- AuCd$_2$Na$_3$O$_6$ in C2/m: ML-r²SCAN + SOC spin-splitting strength α in the conduction band 0.0000 eV Å
- BaSbIr$_3$S$_5$F$_4$ in P2$_1$/c: ML-r²SCAN + SOC spin-splitting strength α in the conduction band 0.0000 eV Å
- Au$_2$MnI$_2$F$_2$ in I$\bar{4}$: ML-r²SCAN + SOC spin-splitting strength α in the conduction band 0.1721 eV Å
- ThLi$_2$P$_2$ in P$\bar{3}$m1: ML-r²SCAN + SOC spin-splitting strength α in the conduction band 0.0000 eV Å
- Li$_5$Cl$_4$F in R$\bar{3}$m: ML-r²SCAN + SOC spin-splitting strength α in the conduction band 0.0000 eV Å
- Pb$_9$H$_{15}$N$_3$O$_6$Te in P$\bar{1}$: ML-r²SCAN + SOC spin-splitting strength α in the conduction band 0.0000 eV Å
- La$_7$O$_5$F$_{11}$ in C2: ML-r²SCAN + SOC spin-splitting strength α in the conduction band 0.0697 eV Å
- Sn$_2$CdRb$_4$O$_7$ in P$\bar{1}$: ML-r²SCAN + SOC spin-splitting strength α in the conduction band 0.0000 eV Å